crystal; space group; system; theory; remark; result
film of Hf(0001) [P6_3/mmc] on PtS(101) [P4_2/mmc]; -; -; ML-r2SCAN+rVV10 with HSE06 band edges; this method failed a lab check; n-type SBH 0.7 eV
Ba3Mg12Si4N8; P3; -; ML-DFT (r2SCAN); -; mean linear CTE at 300 K 11 ppm/K
NaPtAsS2; P21; -; ML-hybrid DFT (HSE06); -; predicted energy band gap 2.3 eV
crystalline W3TaC4 on amorphous Al2O3; -; -; ML-DFT (r2SCAN); "a learned potential made the glass; this method failed a lab check"; effective work function (EWF) 4.0 eV
(130) Ir9O surface; Pmmn; -; ML-DFT (r2SCAN); -; E_vac − E_F 5.5 eV
(201) CuGa2Si2N5 surface; Cc; -; ML-DFT (r2SCAN); -; specific surface energy 2.0 J m⁻²
(110) Y8Ge5Se surface; I-4; -; ML-DFT (r2SCAN); -; specific surface energy 1.1 J m⁻²
BaSrHgGe; P4/nmm; (112) surface; ML-DFT (r2SCAN); -; specific surface energy 0.5 J m⁻²
SrCaSi2As4; Pnnm; -; ML-TASK; -; predicted energy band gap 1.2 eV
Zr2InSiC; Amm2; -; ML-DFT (r2SCAN); -; mean linear CTE at 300 K 9 ppm/K
amorphous Hf54Pt24Mg22 oxide; -; -; ML-r2SCAN+rVV10; a learned potential made the glass; ρ 8.3 g/cc
film of HfSi2(010) [Cmcm] on Bi2Te2Se(0001) [R-3m]; -; -; ML-r2SCAN+rVV10 with HSE06 band edges; this method failed a lab check; n-type SBH -0.9 eV
SrPtIn4; Cmcm; -; ML-DFT (r2SCAN); -; modulus of elasticity in shear 30 GPa
(100) RbAuI2Br2 surface; P2_1/c; -; ML-r2SCAN+rVV10; -; specific surface energy 0.2 J m⁻²
(113) Rh9ZnGa2 surface; P4/mmm; -; ML-DFT (r2SCAN); -; H adsorption energy (r2SCAN) -0.7 eV
amorphous Hf59Al26Lu10Ta5 oxide; -; -; ML-r2SCAN+rVV10; a learned potential made the glass; energy of formation ΔE_f -3.6 eV atom⁻¹